Surrogate-model predictions

formula & space group & case & functional & remark & result \\
\hline
HfO2 & Pca21 & complex of C substituting for O and an I_O substitution & ML-HSE06 & shallow levels aren't counted & position of the -1/-3 level above the VBM 5.4 eV \\
α-quartz SiO2 & P3221 & Zr replacing a Si atom beside a Se atom occupying an O site & estimated HSE06 & shallow levels aren't counted & transition level above valence band (0/-1) 7 eV \\
wurtzite GaN & - & nearest-neighbour configuration of an interstitial N atom and substitutional Sc on the Ga site & ML-predicted HSE06 & shallow levels aren't counted & 0/-1 charge-state transition energy above the VBM 2.44 eV \\
θ-Al2O3 & - & Ge on Al's site next to Ti on Al's site & ML-estimated HSE06 & shallow levels aren't counted & transition level above valence band (+2/+1) 3.07 eV \\
4H-SiC & - & Mg_Si-Mn_i complex & surrogate HSE06 & shallow levels aren't counted & (0/-1) level measured from the valence band maximum 1.97 eV \\